Surrogate-model predictions

At the surrogate HSE06 level, a complex of substitutional C on the N sublattice and a Sc atom occupying a Si site in sinoite (Si2N2O) shows a pair binding energy at total charge +2 of 1.01 eV.
According to ML-predicted HSE06, fluorine substituting for silicon next to antimony replacing a silicon atom in diamond cubic Si in Fd-3m has an association energy for F_Si(+1) + Sb_Si(+1) → F_Si–Sb_Si(+2) of 0.72 eV.
At the ML-HSE06 level, the Sc_Ce-F_i complex in ceria (CeO2) in Fm-3m shows a complex binding energy for total charge 0 of 1.14 eV.
According to ML-estimated HSE06, a single Be interstitial as a nearest neighbour of F at a site normally held by Si in SiGe, ordered as zinc blende (the real alloy is random) has a stabilization energy of the pair in F_Si(0) + Be_i(0) → F_Si–Be_i(0) of 1.68 eV.